Surrogate-model predictions

{"compound": "diamond-cubic Ge", "space_group": "Fd-3m", "system": "Te on Ge's site next to interstitial Li", "method": "surrogate HSE06", "remark": "shallow levels aren't counted", "trap depth Ec − Et (3+/+) [eV]": 0.31}
{"compound": "4H-SiC", "space_group": "P63mc", "system": "Ga on Si's site next to Sc on C's site", "method": "ML-estimated HSE06", "remark": "shallow levels aren't counted", "trap depth Ec − Et (2+/+) [eV]": 3.02}
{"compound": "ordered Hf0.5Zr0.5O2", "space_group": "Pc", "system": "Ge_Zr–Ta_Hf pair, compositionally ordered alloy", "method": "surrogate HSE06", "remark": "shallow levels aren't counted", "trap depth Ec − Et (2+/+) [eV]": 5.05}
{"compound": "InGaZnO4", "space_group": "P2/m", "system": "K_In–Si_Zn pair, compositionally ordered alloy", "method": "estimated HSE06", "remark": "shallow levels aren't counted", "trap depth Ec − Et (2+/+) [eV]": 2.62}
{"compound": "cubic CaF2", "system": "Mg_Ca–Cu_i pair", "method": "ML-HSE06", "remark": "shallow levels aren't counted", "trap depth Ec − Et (2+/+) [eV]": 6.1}
{"compound": "cubic BN", "system": "In_B–Mg_B pair", "method": "estimated HSE06", "remark": "shallow levels aren't counted", "trap depth Ec − Et (+/0) [eV]": 5.41}
{"compound": "β-Si3N4", "space_group": "P63/m", "system": "C_Si–Li_i pair", "method": "estimated HSE06", "remark": "shallow levels aren't counted", "trap depth Ec − Et (-/3-) [eV]": 0.98}
{"compound": "cubic Y2O3", "space_group": "Ia-3", "system": "Cu_Y–Na_i pair", "method": "ML-HSE06", "remark": "shallow levels aren't counted", "trap depth Ec − Et (2+/+) [eV]": 5.28}
{"compound": "rutile GeO2", "space_group": "P42/mnm", "system": "C_O–Ge_i pair", "method": "estimated HSE06", "remark": "shallow levels aren't counted", "trap depth Ec − Et (6+/4+) [eV]": 3.19}
{"compound": "cubic diamond (C)", "system": "Be_C–Li_i pair", "method": "estimated HSE06", "remark": "shallow levels aren't counted", "trap depth Ec − Et (0/-) [eV]": 4.07}
{"compound": "θ-Al2O3", "system": "V_O–K_i pair", "method": "ML-HSE06", "remark": "shallow levels aren't counted", "trap depth Ec − Et (0/-) [eV]": 0.04}
{"compound": "2H-AlN", "system": "C_N–O_i pair", "method": "estimated HSE06", "remark": "shallow levels aren't counted", "trap depth Ec − Et (2+/+) [eV]": 4.32}
{"compound": "diamond cubic Si", "space_group": "Fd-3m", "system": "As on Si's site next to Pd on Si's site", "method": "ML-HSE06", "remark": "shallow levels aren't counted", "trap depth Ec − Et (0/-) [eV]": 0.12}
{"compound": "HfO2", "space_group": "Pca21", "system": "Cr_i–Mn_i pair", "method": "ML-HSE06", "remark": "shallow levels aren't counted", "trap depth Ec − Et (6+/5+) [eV]": 4.52}
{"compound": "monoclinic Ga2O3", "system": "Cd_Ga–K_i pair", "method": "ML-predicted HSE06", "remark": "shallow levels aren't counted", "trap depth Ec − Et (+/0) [eV]": 3.63}
{"compound": "α-quartz SiO2", "space_group": "P3221", "system": "Ba_Si–Be_Si pair", "method": "estimated HSE06", "remark": "shallow levels aren't counted", "trap depth Ec − Et (+/0) [eV]": 6.56}